Crystal  Symmetry  System  Functional  Electron work function [eV]
La4Th4CrSnN8  Immm  (0 0 1) slab  ML-r2SCAN+rVV10  2.56
Mg3Ag2  P-42m  (0 0 1) slab  ML-r2SCAN meta-GGA  3.70